Surrogate-model predictions

At the ML-r²SCAN level, sulfur interstitial migration in tetragonal ZrO2 (q = +2) shows a migration barrier of 1.36 eV.